Estimates, from a fitted model

For each compound: ML-estimated band gap [eV]; ML-estimated linear thermal expansion coefficient [ppm/K]; ML-estimated melting point T_m [K]
Cs3SH (Pm-3m, #221): 3.3 32.7 777
AlCuRbS3 (Cmcm, #63): 2.2 22.0 1066
ErPd0.0768Ni0.8832Sb: 0.12 11.8 1746
Pb0.87Sr0.13Se: 0.54 19.4 1303
Cs2CrAgSe7: 1.0 23.1 896
SmKSiSe4: 2.6 18.7 1229
Cu5B3O9Cl: 2.2 10.3 1322
Ge0.06Sn0.94O2: 3.8 4.3 1969
Hf0.22Zr0.78MnO4: 2.0 6.4 1965
AgZn2FeBr2O3: 2.5 9.6 1086
ScAgS2: 2.1 12.6 1510
AlKGeO4: 6.0 11.5 1519
Al2Tl2SeS3: 2.5 12.5 1114
Cu1.88Li0.12SnS3: 1.0 10.2 1056
PrF1.53Cl1.47: 6.9 21.6 1257
NaFeNb0.72P1.28O7: 2.3 9.2 1287
Na3P3S2Se6Zn2: 2.4 20.2 798
GaSe0.5Te0.5: 1.7 10.8 1110